A fitted model's guesses for materials that may not exist:

ML-r2SCAN+rVV10 run on C16H32N4O8S2 (P-1, no. 2) finished: energy separation between the two highest valence bands = 0.06 eV
ML-r²SCAN run on La2MnZnAs2S2 (P-4m2, no. 115), at 300 K finished: τ_median of heat-conducting phonons = 18 ps
ML-r²SCAN run on CuZn(TeO3)2 (P2_1/c, no. 14) finished: energy offset of the next same-spin conduction band = 0.0 eV
ML-r²SCAN run on Pt-Ag-Zn compound PtAg2Zn2 (Cmmm, no. 65) finished: CIE L* = 85
ML-r²SCAN run on Bi5O4(SO3)2Br3 (Pna2_1, no. 33) finished: F_vib including zero-point energy at 200 K = 34 meV atom⁻¹
ML-r²SCAN run on Ta-Pd-Pt compound TaPd4Pt4 (I4/mmm, no. 139) finished: C_abs/V of a small sphere in water (700–1350 nm) = 3.9 μm²/μm³
ML-r2SCAN+U and HSE06 run on SrCoMgO6 (strontium cobalt magnesium oxide) (P312, no. 149) finished: maximum longitudinal piezoelectric coefficient d_33* = 3 pC/N
ML-r²SCAN run on Gd24YGa7O48 (gadolinium yttrium gallium oxide) (Cm, no. 8) finished: volume magnetization μ_0M = 0.01 T